Formula & Symmetry & Method & Estimated band gap E_g [eV] \\
\hline
C12F10O4 & P-1 & ML-HSE06 & 3.31 \\
GaSrH5 & Pna21 & ML-HSE06 & 4.45 \\
Sc3LiSnS7 & P63 & ML-HSE06 & 2.41 \\
LaMn2Se4 & C2/m & ML-HSE06 & 0.00 \\